Surrogate-model predictions

With ML-estimated HSE06, we obtain for Al in place of one In atom next to Ca replacing an In atom in bixbyite In2O3 (space group Ia-3) (remark: shallow levels aren't counted) a +1/0 level, VBM-referenced of 0.5 eV. Calculations on Be on Hf's site next to interstitial Co in ferroelectric orthorhombic HfO2 with ML-estimated HSE06 (remark: shallow levels aren't counted) yield an energy of the -1/-2 transition above the valence band top of 4.82 eV. Calculations on Sb on the Al sublattice and Be at a site normally held by Al side by side in wurtzite AlN (space group P63mc) with ML-HSE06 (remark: shallow levels aren't counted) yield a +1/-1 charge-state transition energy above the VBM of 4.08 eV. With ML-estimated HSE06, we obtain for the first-neighbour pair formed by N at an interstitial site and the Na interstitial in crystalline InGaZnO4, with Ga and Zn ordered in rows (remark: shallow levels aren't counted) a ε(+2/+1) referenced to the valence band edge of 1.3 eV. With ML-HSE06, we obtain for Sb on Ge's site next to interstitial Mn in germanium (remark: shallow levels aren't counted) a +2/+1 level, VBM-referenced of 0.36 eV. With ML-estimated HSE06, we obtain for the first-neighbour pair formed by Be occupying one Si site and an empty Si lattice site in orthorhombic Si2N2O (remark: shallow levels aren't counted) a -1/-2 level relative to the VBM of 2.76 eV. With surrogate HSE06, we obtain for the N_Si-Mn_i complex in diamond cubic Si (space group Fd-3m) (remark: shallow levels aren't counted) a transition level for +1/0 relative to the VBM of 0.54 eV. Calculations on a vacant W site directly beside the Si-on-S substitution in bulk 2H-WS2 with ML-estimated HSE06 (remark: shallow levels aren't counted) yield a ε(-1/-2) − E_V of 1.02 eV. Calculations on Fe at a site normally held by Al and the Cu_Al substitutional defect on neighbouring sites in α-Al2O3 with ML-estimated HSE06 (remark: shallow levels aren't counted) yield a ε(0/-1) above the valence band maximum of 1.66 eV. Calculations on a single O interstitial paired with Sr on the Si sublattice at nearest-neighbour distance in alpha-quartz SiO2 with estimated HSE06 (remark: shallow levels aren't counted) yield a transition level above valence band (-2/-4) of 5.71 eV. With ML-predicted HSE06, we obtain for Se on O's site next to Zn on Mg's site in B1 MgO (remark: shallow levels aren't counted) a +3/+2 level relative to the VBM of 0.31 eV. With surrogate HSE06, we obtain for a complex of N on the Sb sublattice and one Sn atom in place of a host Ga atom at nearest-neighbour separation in zinc-blende GaSb (remark: shallow levels aren't counted) a 0/-1 charge-state transition energy above the VBM of 0.62 eV. With ML-estimated HSE06, we obtain for the As_F-P_F complex in CaF2 (space group Fm-3m) (remark: shallow levels aren't counted) a ε(-2/-4) referenced to the valence band edge of 7.15 eV. Calculations on substitutional Fe on the Ga sublattice next to a C interstitial in wurtzite GaN with estimated HSE06 (remark: shallow levels aren't counted) yield a ε(+1/0) referenced to the valence band edge of 1.79 eV. Calculations on an Al_Si substitution next to substitutional Au on the Si sublattice in 4H-SiC with ML-HSE06 (remark: shallow levels aren't counted) yield a (-1/-2) level measured from the valence band maximum of 1.27 eV. Calculations on the Zn-on-B substitution and Sn at a site normally held by B on neighbouring sites in bulk hexagonal BN with ML-estimated HSE06 (remark: shallow levels aren't counted) yield a transition level above valence band (+1/0) of 0.93 eV. With ML-estimated HSE06, we obtain for Ge in place of one Ti atom paired with N in place of one O atom in anatase TiO2 (remark: shallow levels aren't counted) a ε(+7/+5) above the valence band maximum of 1.3 eV. With ML-estimated HSE06, we obtain for the Cu_Hf-V_Zr pair in HfZrO4 (space group Pc) (an ordered alloy) (remark: shallow levels aren't counted) a transition level above valence band (0/-1) of 0.98 eV. Calculations on a Ni atom at an interstitial site beside a Sc atom occupying a Zr site in monoclinic ZrO2 with estimated HSE06 (remark: shallow levels aren't counted) yield a transition level above valence band (+2/+1) of 1.18 eV. Calculations on La on Hf's site next to Y on Hf's site in hafnon, HfSiO4 with ML-HSE06 (remark: shallow levels aren't counted) yield a location of ε(-1/-2) above the valence band edge of 0.83 eV. Calculations on a complex of O on the C site and interstitial C in diamond with ML-estimated HSE06 (remark: shallow levels aren't counted) yield a ε(-1/-2) referenced to the valence band edge of 5.13 eV. With ML-HSE06, we obtain for Si on Ga's site next to W on Ga's site in β-Ga2O3 (remark: shallow levels aren't counted) an energy of the +2/+1 transition above the valence band top of 3.24 eV. With ML-predicted HSE06, we obtain for I on the O site next to a Ti_La substitution in hexagonal La2O3 (space group P-3m1) (remark: shallow levels aren't counted) a position of the 0/-2 level above the VBM of 4.81 eV. With ML-HSE06, we obtain for the Si_Sn substitutional defect with the As-on-Sn substitution as its nearest neighbour in litharge-type SnO (remark: shallow levels aren't counted) a E(+1/-1) − E_VBM of 0.51 eV.